Estimated by a model fitted to DFT

Au(111)/ruthenium diboride-structured OsB₂(110) stack; ML-predicted r²SCAN+rVV10 (remark: this method has passed no lab check, and failed one on pairs that react); interfacial work of separation: 2.42 J m-2
Pm-3m MgAu(110) on Pnma Co2Si(101); ML-predicted r²SCAN+rVV10; interfacial work of separation: 2.72 J m-2
Y₂C(0001)/trigonal La₂O₃(0001); ML-predicted r²SCAN+rVV10 (remark: this method failed a lab check: work of separation); interfacial work of separation: 1.25 J m-2
Pm-3m HfRu(110) on C2/m Sr2Ru3O10(10-1); ML-predicted r²SCAN+rVV10; interfacial work of separation: 4.76 J m-2
Ti₂C(100)/Au(111); ML-predicted r²SCAN+rVV10; interfacial work of separation: 2.71 J m-2
CdSnAs₂(100)/CaSe(100); ML-predicted r²SCAN+rVV10; interfacial work of separation: 0.32 J m-2
Fe(110)/lithium niobate-structured LiTaO₃(101̄0) stack; ML-predicted r²SCAN+rVV10 (remark: this method failed a lab check: a work of adhesion's change between two substrates); interfacial work of separation: 1.51 J m-2
C2 Ni5Ge3(100) on P63/mmc La(0001); ML-predicted r²SCAN+rVV10; interfacial work of separation: 3.16 J m-2
Pd(001) on NiSi(210) (MnP structure); ML-predicted r²SCAN+rVV10 (remark: this method has passed no lab check, and failed one on pairs that react); interfacial work of separation: 4 J m-2
P63mc AlN(10-10) on Pmc21 ScAlN2(100) [wurtzite (11-20)]; ML-predicted r²SCAN+rVV10; interfacial work of separation: 2.08 J m-2
P4/nmm CuMnAs(100) on F-43m ScNiBi(100); ML-predicted r²SCAN+rVV10 (remark: this method failed a lab check: work of separation); interfacial work of separation: 1.93 J m-2
PtIn₂(110)/Ag₃Sn(001); ML-predicted r²SCAN+rVV10; interfacial work of separation: 1.59 J m-2
Ta₂Ni(110)/PdAs₂(100); ML-predicted r²SCAN+rVV10; interfacial work of separation: 3.89 J m-2
Ba₃SnO(110)/LaMg(110); ML-predicted r²SCAN+rVV10; interfacial work of separation: 0.83 J m-2
TiSe₂(0001)/YCu₅(0001); ML-predicted r²SCAN+rVV10; interfacial work of separation: 1.71 J m-2
Nb₃Al₂C(100)/Ti₅Se₄(100); ML-predicted r²SCAN+rVV10; interfacial work of separation: 1.65 J m-2